# Predictions of a model fitted to DFT (not calculations)

1. (NH₄)(N₃O₄) (P2₁/c, no. 14), (100) slab: ML-r²SCAN+rVV10 IP 6.6 eV
2. Cmcm CaSO₄ (100)/P3̄m1 Ba₃MgNb₂O₉ (011̄1) junction: ML-r²SCAN+rVV10 with HSE06 band edges valence band offset ΔEv (positive if lower in Ba₃MgNb₂O₉) -1.1 eV
3. (010)-oriented Ag₅Se₃ surface (P1̄, no. 2): ML-r2SCAN meta-GGA electron work function 5.4 eV
4. Ca₆ZrZn₂Si₃O₁₄F₄ (C2/c, no. 15): ML-r2SCAN meta-GGA clamped-ion dielectric permittivity ε(∞) 3.0
5. monolayer MoS2 on As(0001): ML-r²SCAN+rVV10 unrelaxed work of adhesion 0.3 J/m2
6. OsPdSc (Pnma): ML-r2SCAN meta-GGA estimated band-gap energy 0.0 eV
7. molybdenum difluoride dioxide (MoO₂F₂) (Cmcm, no. 63), molybdenum-site niobium (Nb_Mo): ML-HSE06 hybrid DFT (remark: further charges may be stable) (0/-) thermodynamic transition level above the valence band edge 2.1 eV
8. I4/mmm WSi₂ (110) on top of Im3̄m W (111), lattice match 3: ML-r²SCAN+rVV10 (remark: this method failed a lab check) ideal work of separation (W_sep) 4.7 J/m2
9. Mg (101̄0)–ZrS₃ monolayer interface: ML-r²SCAN+rVV10 unrelaxed work of adhesion 2.5 J/m2
10. Dy8NAs6 (Fm-3m): ML-r²SCAN, quasi-harmonic to first order mean linear thermal expansion coefficient at room temperature from r2SCAN 10 ×10⁻⁶ K⁻¹
11. Au₁₅GeO₂₄ (C2, no. 5): ML-r2SCAN meta-GGA plasma frequency 1.3 eV
12. GaRh₃O₆ (R3, no. 146), rhodium-site iron (Fe_Rh): ML-r²SCAN with HSE06 band edges (remark: further charges may be stable) (+/0) thermodynamic transition level above the valence band edge 0.6 eV
13. Y₃SbSe₆ (P2₁/m, no. 11): ML-r²SCAN and r²SCAN+rVV10 clamped-ion dielectric permittivity ε(∞) 9
14. (0001)-oriented Hf₃Al₄C₆ surface (R3̄m, no. 166): ML-r2SCAN meta-GGA electron work function 4.2 eV
15. Rb₂MnP₂S₆ (P2₁/c, no. 14): ML-HSEsol clamped-ion dielectric permittivity ε(∞) 3.9
16. Hf₄Ni₁₀B₂O₂₁ (Pnn2, no. 34), neutral oxygen monovacancy (V_O), oxygen-rich environment: ML-r²SCAN+U E_form 4.8 eV
17. non-crystalline 38.5La₂O₃–25.4Al₂O₃–36.1SiO₂ (mol%): ML-HSE06 hybrid DFT (remark: a learned potential made the glass) estimated Eg including tail states 5.4 eV
18. SrCa₅InN₂ (Pmm2, no. 25): ML-HSE06 hybrid DFT estimated band-gap energy 0.0 eV
19. amorphous Hf47Al29Y24 oxynitride with 32% N: ML-r²SCAN+rVV10 (remark: a learned potential made the glass) ΔEf -2.9 eV atom⁻¹
20. tin(II) telluride (SnTe) (Pnma, no. 62), tellurium diffusion via vacancies, ion charge: -2, path: the easiest: ML-HSE06 on a learned potential's paths diffusion energy barrier 0.5 eV
21. NbNiPt₆ (I4mm, no. 107): ML-r2SCAN meta-GGA plasma frequency 3.7 eV
22. C2/m Nb₆C₅ (111̄) on top of R3̄m MgAl₂Se₄ (0001): ML-r²SCAN+rVV10 (remark: this method failed a lab check) ideal work of separation (W_sep) 0.7 J/m2
23. C2/m AlNbO₄ (001)/P4̄m2 CdZnTe₂ (100) [zincblende (110)] junction: ML-r²SCAN+rVV10 with HSE06 band edges valence band offset ΔEv (positive if lower in CdZnTe₂) -3.4 eV
24. K9Hg5TlTe5 (P1): ML-HSE06 hybrid DFT estimated band-gap energy 1.8 eV
25. (021)-oriented CsBa₃Si₄ surface (Pmmn, no. 59): ML-DFT-LDA surface energy γ 0.5 J/m2
26. Mg₅B₂ (C2/c, no. 15): ML-r2SCAN meta-GGA plasma frequency 3.9 eV
27. a-Nb₀.₆Si₀.₄O₂.₃ gate dielectric on Si: ML-r²SCAN with hybrid band edges (remark: a learned potential made the glass; this method failed a lab check) conduction-edge offset (barrier for electrons) 0.5 eV
28. film of RuO₂ on AlN (0001): ML-r2SCAN meta-GGA specific interface energy γi -3.7 J/m2
29. non-crystalline Sb₄₅Ge₂₀Se₃₅: ML-r²SCAN+rVV10 (remark: a learned potential made the glass) mass density (ρ) 5.4 g/cm³
30. TaVMo₄ (Cmmm, no. 65): ML-r2SCAN meta-GGA plasma frequency 6.7 eV
31. Ba₃Na₄SrP₄ (Aem2, no. 39), for T = 300 K: ML-r2SCAN meta-GGA κL (isotopically pure) 1.5 W/m·K
32. Hg₀.₃₇₅Cd₀.₆₂₅S₀.₃₁₂₅Te₀.₆₈₇₅/In₀.₆₈₇₅Al₀.₁₂₅Ga₀.₁₈₇₅As₀.₆₈₇₅Sb₀.₃₁₂₅ heterojunction, coherently strained to (001)-oriented Hg₀.₂₅Mg₀.₇₅Te: ML-HSE06 + SOC (remark: this method failed a lab check) conduction band offset ΔEc (positive if lower in Hg₀.₃₇₅Cd₀.₆₂₅S₀.₃₁₂₅Te₀.₆₈₇₅) -0.1 eV